# Learned estimates of DFT results for possibly hypothetical materials (not calculations)

crystal, symmetry, case, theory, ionization potential (IP) [eV]
Cu2MgSiS4, Pmn21, (010) surface, ML-r²SCAN, 5.29
CaHgO2, R-3m, (10-14) surface, ML-r²SCAN, 5.35
NbZrO4F, "Cc, #9", (33-1)-oriented surface, ML-r²SCAN, 7.83
BaK2O2, "P-3m1, #164", (11-20)-oriented surface, ML-r²SCAN, 2.39